About these data: all values are estimated by a machine-learned model of the named method and are neither calculated nor measured. Some random noise has been added.

The short answer is that the ML-predicted DFT-r2SCAN separation energy per unit area (after relaxation, impurity kept on the side that minimizes the energy) for Ag(001) on Ti$_{2}$N(101) (anti-rutile structure) with 2.3 atoms/nm² of chlorine where the two meet (remark: not checked against measurements) is 0.8 J m-2.
Using ML-predicted DFT-HSE06, we find that the capture energy (drop in energy on adding one neutral interstitial to the neutral cluster) for the defect in diamond-cubic Ge (Fd-3m, cubic) made by adding interstitial silver to a vacant site bordered by one As in substitutional positions is 3.4 eV.
This section concerns sulfur at an interstitial site at the Zr$_{2}$Cu (relaxed from COD 1524981)/Si(111) interface (remark: an idealized interface), whose interfacial dopant segregation energy in ML-predicted DFT-r2SCAN is -3.2 eV.
For the pairing energy (isolated defects minus complex) for neutral pair from neutral constituents for the (B_i–C_i) defect complex in zinc-blende ZnSe, the ML-predicted DFT-HSE06 value is 4.99 eV.
For reference, the ML-predicted DFT-r2SCAN best-site segregation energy for an interstitial ruthenium atom at the junction of ZrGe and Ge(100) (remark: an idealized interface) is -2.6 eV.
Here the E_b (neutral defects, positive means attraction) for the palladium–ruthenium complex (Pd_i–Ru_i) in Si (elemental silicon) is given by ML-predicted DFT-HSE06 as about 1.0 eV.
Based on ML-predicted DFT-r2SCAN, the segregation energy for the B_Si substitutional defect in the interfacial region of Dy$_{0.9}$Si$_{0.1}$O$_{1.55}$/SiGe(100) (remark: an idealized interface; a learned potential made the glass) is estimated at -0.31 eV.
This section concerns P$_\text{O}$–Ti$_\text{i}$ in monoclinic InGaZnO$_{4}$ (IGZO) (P2/m, modeled as an ordered alloy), whose binding energy of the complex (> 0 is attractive) for neutral defects in ML-predicted DFT-HSE06 is about 3.0 eV.
The ML-predicted DFT-HSE06 functional places the E_b (positive = bound) for neutral defects for Au on W's site next to interstitial Fe in 2H-WSe2 (P63/mmc) at about 2.2 eV.
[ML-predicted DFT-r2SCAN] The interface segregation energy for Na on Si(110) with a substitutional phosphorus atom at the interface (remark: an idealized interface) is -1.7 eV.
For Ru(0001) on BaO-terminated BaZrO$_{3}$(001) (cubic perovskite structure) with 9.5 atoms/nm² of nitrogen trapped beneath the film (remark: not checked against measurements), the ML-predicted DFT-r2SCAN relaxed film-substrate work of separation is about 0.8 J m-2.
Evaluating the attachment energy (one extra neutral interstitial joining a neutral cluster, positive if bound) for an interstitial chromium atom added to a vacant site bordered by two Al in substitutional positions in diamond-cubic germanium (Fd$\bar{3}$m) with ML-predicted DFT-HSE06 gives 2.38 eV.
Within ML-predicted DFT-r2SCAN, the segregation energy per dopant atom for magnesium at a site normally held by Ge where V$_{3}$Ir (relaxed from COD 1523683) meets Ge(100) (remark: an idealized interface) comes to -2.5 eV.
Here the total binding energy (energy released on assembling the neutral cluster from isolated neutral defects) for a vacancy whose nearest neighbours include two Be and two Se in α-Ge is given by ML-predicted DFT-HSE06 as 5.47 eV.
Within ML-predicted r2SCAN+rVV10, the relaxed work of separation (impurity left on the energetically preferred surface) for Rh(111) in contact with LaPO$_{4}$(010) (monazite structure) across an interface containing 12.8 atoms/nm² of manganese (remark: this method failed a lab check: a work of adhesion's change between two substrates) comes to about 1.2 J m-2.
This section concerns a fluorine dopant on an oxygen site next to a palladium dopant on a titanium site in tetragonal SrTiO3 (#140), whose association energy (neutral defects, positive means attraction) in ML-predicted DFT-HSE06 is 3.0 eV.
